formula & theory & Schottky barrier to the conduction band [eV] \\
\hline
Pd(111)/LiCl(001) & ML-r2SCAN+rVV10 with HSE06 band edges & 4.34 \\
Ni(001)/KTaO$_{3}$(110) & ML-r2SCAN+rVV10 with HSE06 band edges & -0.17 \\
Co(0001)/TiO2-terminated SrTiO$_{3}$(001) & ML-r2SCAN+rVV10 with HSE06 band edges & 0.35 \\
Tl(0001) on YOF(0001) (rhombohedral oxyfluoride structure) & ML-r2SCAN+rVV10 with HSE06 band edges & 2.44 \\